Estimates, from a fitted model

# ML-estimated atomic volume Ω [Å³/atom]; ML-estimated Young modulus [GPa]
K$_{3}$GaSe$_{3}$ | 31.6 22.6
Cs$_{5}$Se$_{2}$S$_{4}$Cl$_{9}$ | 32.4 14.3
ZrH2S6P2 | 20.9 25.9
V$_{0.67}$Ge$_{0.33}$O$_{2}$ | 9.91 248
Bi$_{11}$Eu$_{6}$K$_{3}$O$_{27}$ | 16.61 83
MgBaNd2O5 | 14.71 169
Co$_{5}$Zr$_{3}$B$_{2}$ | 12.54 259
K$_{2}$Sb$_{5}$AsO$_{16}$ | 14.30 107